Rough figures, taken from calculations and perturbed at random

zinc-blende CdTe, Te-site Cl with an adjacent Te vacancy with charge +1 by approximate r2SCAN (remark: The lowest form's or the saddle's largest moves, in the smaller cell and then in HSE06, add up to over 0.8 Å, so HSE06's value is less sure) → energy barrier for diffusion (excluding formation) (in all three dimensions) 1.62 eV
α-Al2O3, Hf_Al-N_O pair by approximate HSE06 → transition level above valence band (+1/0) 2.45 eV
Hf0.5Zr0.5O2 in hafnia's polar orthorhombic form, with Hf and Zr in alternate (001) planes, F on the O site paired with W substituting for Hf by approximate HSE06 (remark: some electrons of F_O–W_Hf(-2) may be the host's own) → -1/-2 charge-state transition energy above the VBM 5.13 eV
bulk 2H-WS2, Mo on W's site next to N on S's site by approximate HSE06 → charge-neutral pair binding energy 0.23 eV
w-AlN, nearest-neighbor pair of substitutional Sc on the Al sublattice and O on the N site by approximate HSE06 → stabilization energy of the pair in O_N(+1) + Sc_Al(0) → O_N–Sc_Al(+1) 0.6 eV
tetragonal SrTiO3 (I4/mcm), vacancy of O next to a vacancy of O by approximate HSE06 (remark: sensitive to the host's soft mode; the perfect host can distort, which the reference lacks; v_O–v_O(+4) may not be converged) → binding energy (positive if they attract) (v_O(+2) + v_O(+2) → v_O–v_O(+4)) 0.13 eV
CuAu-I ordered InGaAs2, S at an As site paired with Te substituting for As, an ordered alloy by approximate HSE06 → fixed-charge binding energy (q = +2) -0.12 eV
wurtzite ZnO, complex of Ag at a Zn site and substitutional Sn on the Zn sublattice by approximate HSE06 → energy lowering upon pairing, Ag_Zn(-1) + Sn_Zn(+2) → Ag_Zn–Sn_Zn(+1) 0.99 eV
bulk 2H-MoS2, Mo vacancy as a nearest neighbour of W occupying one Mo site by approximate HSE06 → charge-neutral pair binding energy 0.1 eV
hexagonal La2O3 (P-3m1), Hf on La's site next to Sr on La's site by approximate HSE06 → binding energy for Hf_La(+1) + Sr_La(-1) → Hf_La–Sr_La(0) -0.01 eV
ZnS (F-43m), interstitial Na atoms, q = +1, zinc-blende by approximate HSE06 → diffusion barrier (in all three dimensions) 1.14 eV
polar orthorhombic HfO2, La-on-Hf substitution and the O monovacancy on neighbouring sites by approximate HSE06 → depth of the +2/+1 level below the CBM 5.49 eV